Crystal	Space group	Case	Theory	Remark	Result
1L-HfS2 contacted by Rh (111)	-	-	ML-r2SCAN+rVV10 with HSE06 band edges	this method failed a lab check	n-type barrier height 0.55 eV
orthorhombic antimony oxychloride	Pnma, no. 62	-	ML-GW (G0W0@r2SCAN)	-	estimated band-gap energy 4.56 eV
Ni3Si (110) on top of CaMg2N2 (0001)	-	-	ML-r2SCAN+rVV10 with HSE06 band edges	this method failed a lab check	n-type barrier height 1.96 eV
rhombohedral Ce3 Pu1 Rb4 S8	R-3m, no. 166	cerium vacancy	ML-r2SCAN+rVV10 with HSE06 band edges	further charges may be stable	acceptor level (0/-) above E_v 1.06 eV